Estimates for ideal, clean interfaces

Formula; Method; Ideal work of separation [J m-2]
Ti3InN(100) (Pm-3m)/Pt(111) (Fm-3m); ML-r2SCAN+rVV10; 5.03